Learned estimates of DFT results for materials that may not exist (not simulated directly):

* GaRbPH (space group No. 156): ML-hybrid DFT (HSE06) predicted electronic band gap 2.45 eV